Machine-learning estimates, not calculations

Q: What does ML-estimated r2SCAN give for Ca migration by the interstitial mechanism in SiC (space group P63mc) (4H, charge +2)?
A: The migration barrier is 2.26 eV.

Q: What does ML-estimated r2SCAN give for interstitial selenium diffusion in wurtzite ZnO (doubly positive)?
A: The migration barrier is 0.82 eV.